Estimates from a network trained on simulations for materials that may not exist (not calculations).

When the Zr–Si exchange defect in ZrSi2N4 (Pbca) (charge: 0) is calculated with ML-r²SCAN, the formation energy of a close antisite pair is 3.2 eV.

When BiPt3Rh2 (Fmm2) is calculated with ML-r²SCAN, the E_f is 0.0 eV per atom.

When AgAlS2(101) on top of BaS3(101) is calculated with ML-r²SCAN+rVV10 with HSE06 band edges, the valence band offset of AgAlS2 with respect to BaS3 is -0.3 eV.

We ran ML-r²SCAN on an amorphous SiO2/HfO2 gate stack with 50% Sr–50% Y oxide dipole layer (remark: a learned potential made the glass; this method failed a lab check; the HfO2 is largely crystalline) and found that its V_th shift is -0.84 V.

We ran ML-r²SCAN with HSE06 band edges on a Cl-for-O substitution (Cl_{O}) in MgSrB2O5 (P21/c) (remark: further charges may be stable) and found that its (1+/0) CTL above the VBM is 4.6 eV.

When Ge(111) on top of KHgF3(100) is calculated with ML-r²SCAN+rVV10 with HSE06 band edges, the valence band offset of Ge with respect to KHgF3 is 1.8 eV.

When the InP/InGaP (68.75% In) interface, coherently strained to (001)-oriented InAs is calculated with ML-HSE06+SOC (remark: this method failed a lab check), the valence band offset of InP with respect to In0.6875Ga0.3125P is -0.1 eV.

When Ni44Co7MgGe8 (P4/mmm) is calculated with ML-HSE, the predicted E_gap is 0.0 eV.

When P-3m1 SiTe2(0001) on Cmme Pb2OClF(111) is calculated with ML-r²SCAN+rVV10 (remark: this method failed a lab check), the work of separation is 0.3 J/m².

When a Pd(001) coating on fluorite-structured CoSi2(111) is calculated with ML-r²SCAN+rVV10 (remark: this method failed a lab check), the work of separation is 4.3 J/m².

When RuAc2O5 (P42/m) is calculated with ML-r²SCAN, the E_f is -2.8 eV per atom.

We ran ML-r²SCAN on the (011) surface of Mg4As25O40 (P2/m) and found that its E_vac − E_F is 5.5 eV.

When amorphous SiO2/HfO2 with an oxide layer of 75% Ta and 25% Gd is calculated with ML-r²SCAN (remark: a learned potential made the glass; this method failed a lab check; the HfO2 is largely crystalline), the V_th shift is -0.17 V.

We ran ML-r²SCAN+rVV10 on glassy Ti42S34Sb24 (remark: a learned potential made the glass) and found that its mass density ρ_m is 4.7 g/cm³.

We ran ML-HSE on K vacancy in KLi3Nb4O8 (P-3m1) (remark: further charges may be stable) and found that its (0/1−) CTL above the VBM is 0.1 eV.

We ran ML-rev-vdW-DF2 on ordered Sr0.5Ca0.5AlSiSb3 (P1) and found that its E_f is -0.3 eV per atom.